At the ML-r2SCAN meta-GGA level, triclinic Au4Ga2ZrCa3Sr [P1, No. 1] shows an estimated band-gap energy of 0.00 eV.
At the ML-r2SCAN meta-GGA level, monoclinic Pt8InHf3Se4 [Pm, No. 6] shows an estimated band-gap energy of 0.00 eV.
According to ML-r²SCAN+rVV10, tetragonal MoCe4La3As8 [P4/nmm, No. 129] has an estimated band-gap energy of 0.00 eV.
At the ML-r2SCAN meta-GGA level, cubic CoSi64 [P-43m, No. 215] shows an estimated band-gap energy of 0.00 eV.